Estimated by a model fitted to DFT

With surrogate r2SCAN+rVV10, we obtain for fcc Al (100) on an orthorhombic K₂PtS₂ (011) substrate (remark: this method failed a lab check: work of separation) a work of separation (WoS) of 0.41 J m⁻².
With surrogate r2SCAN+rVV10, we obtain for orthorhombic Au₂O₃ (010) on a tetragonal RbAgO (110) substrate a work of separation (WoS) of 1.68 J m⁻².